| compound | space group | theory | estimated VBM–CBM gap [eV] |
|---|---|---|---|
| trigonal cobalt palladium antimonide (CoPdSb2) | P-3m1 | ML-r2SCAN meta-GGA | 0.0 |
| monoclinic strontium copper antimonide (SrCu3Sb2) | Cm | ML-r2SCAN meta-GGA | 0.0 |
| Ca3LaAs4Pt14 | P-3 | ML-r2SCAN meta-GGA | 0.0 |
| cubic Os-Nb-Ga compound Os2NbGa | Fm-3m | ML-r2SCAN meta-GGA | 0.0 |